Approximate values from a learned model for real and hypothetical materials (not simulated directly):

crystal, space group, functional, hole eff. mass [m_e]
PuLaCs2O6, Fm-3m, ML-r²SCAN+U, 2.90
Sn16Sr3BaSe20, P1, ML-r²SCAN+rVV10, 0.54